Within ML-r2SCAN, LaBiO2Se (Pm) is found to have a predicted smallest direct gap including spin–orbit coupling (SOC) of 2.10 eV. Within ML-r2SCAN+rVV10, Li₂YBiS₄ (No. 10) is found to have a predicted smallest direct gap including spin–orbit coupling (SOC) of 2.02 eV. Na₂AgAu₃F₁₂ (No. 2) was studied in ML-r2SCAN+rVV10, where its predicted smallest direct gap including spin–orbit coupling (SOC) equals 1.46 eV. Within ML-HSE06, KLiPaSe₃ (No. 63) is found to have a predicted smallest direct gap including spin–orbit coupling (SOC) of 2.21 eV. Within ML-HSE06, TmWO₄Br (No. 2) (remark: 4f levels left out) is found to have a predicted smallest direct gap including spin–orbit coupling (SOC) of 3.91 eV. ZnP₂O₆ (No. 162) was studied in ML-HSE06, where its predicted smallest direct gap including spin–orbit coupling (SOC) equals 7.04 eV. Within ML-r2SCAN+rVV10, K5Rb5Ag2Cl4O4 (Pm) is found to have a predicted smallest direct gap including spin–orbit coupling (SOC) of 2.20 eV. Within ML-r2SCAN+rVV10, MoPb2W3S12 (I4mm) is found to have a predicted smallest direct gap including spin–orbit coupling (SOC) of 1.09 eV. Within ML-r2SCAN, Ta₁₀Mn₄Co₆O₃₅ (No. 43) is found to have a predicted smallest direct gap including spin–orbit coupling (SOC) of 1.12 eV. Within ML-r2SCAN+rVV10, Li₃TaOS₃ (No. 160) is found to have a predicted smallest direct gap including spin–orbit coupling (SOC) of 3.54 eV. Cs₃Ag₃Bi₂ (No. 90) was studied in ML-HSE06, where its predicted smallest direct gap including spin–orbit coupling (SOC) equals 1.42 eV. Within ML-r2SCAN+rVV10, LaI₂Br (No. 63) is found to have a predicted smallest direct gap including spin–orbit coupling (SOC) of 2.48 eV. Within ML-r2SCAN+rVV10, Rb₂Li₂ThS₄ (No. 12) is found to have a predicted smallest direct gap including spin–orbit coupling (SOC) of 2.98 eV. Within ML-HSE06, GeAl2Se2S2 (Cccm) is found to have a predicted smallest direct gap including spin–orbit coupling (SOC) of 2.60 eV. Within ML-r2SCAN+rVV10, K3Rb3Ag2S4 (R-3c) is found to have a predicted smallest direct gap including spin–orbit coupling (SOC) of 2.56 eV. Within ML-GW (G0W0 from r2SCAN), Ba₃SrH₂N₂ (No. 166) is found to have a predicted smallest direct gap including spin–orbit coupling (SOC) of 2.22 eV. Li₂Sn(OH)₆ (No. 148) was studied in ML-HSE06, where its predicted smallest direct gap including spin–orbit coupling (SOC) equals 5.94 eV. TaVCo2As2 (Pm) was studied in ML-HSE06, where its predicted smallest direct gap including spin–orbit coupling (SOC) equals 1.56 eV. KLi₃Te₂ (No. 12) was studied in ML-r2SCAN, where its predicted smallest direct gap including spin–orbit coupling (SOC) equals 2.95 eV. Within ML-HSE06, TiRhCuGe (No. 216) is found to have a predicted smallest direct gap including spin–orbit coupling (SOC) of 1.52 eV. CsZnScTe₃ (No. 63) was studied in ML-r2SCAN+rVV10, where its predicted smallest direct gap including spin–orbit coupling (SOC) equals 1.05 eV. Within ML-HSE06, Ba₂GaTaS₆ (No. 166) is found to have a predicted smallest direct gap including spin–orbit coupling (SOC) of 0.83 eV. Ca₅SnTe₆ (No. 12) was studied in ML-HSE06, where its predicted smallest direct gap including spin–orbit coupling (SOC) equals 2.50 eV. InAl₂Cl₇ (No. 5) was studied in ML-HSE06, where its predicted smallest direct gap including spin–orbit coupling (SOC) equals 5.22 eV. Cs₂TiSb₂S₆ (No. 12) was studied in ML-HSE06, where its predicted smallest direct gap including spin–orbit coupling (SOC) equals 1.14 eV. Within ML-r2SCAN+rVV10, Ga₂Te₂S (No. 44) is found to have a predicted smallest direct gap including spin–orbit coupling (SOC) of 1.69 eV. Cs2Cu2ThSe4 (C2/m) was studied in ML-r2SCAN+rVV10, where its predicted smallest direct gap including spin–orbit coupling (SOC) equals 0.99 eV. Within ML-HSE06, NiBiO₂Br (No. 11) is found to have a predicted smallest direct gap including spin–orbit coupling (SOC) of 3.57 eV. Ca₃ScAs₃N₈ (No. 166) was studied in ML-HSE06, where its predicted smallest direct gap including spin–orbit coupling (SOC) equals 2.11 eV. MgSbF₅ (No. 57) was studied in ML-HSE06, where its predicted smallest direct gap including spin–orbit coupling (SOC) equals 6.21 eV. Within ML-r2SCAN, Ca5Te3O14 (Cmce) is found to have a predicted smallest direct gap including spin–orbit coupling (SOC) of 2.70 eV. CaSbF₇ (No. 74) was studied in ML-HSE06, where its predicted smallest direct gap including spin–orbit coupling (SOC) equals 6.58 eV.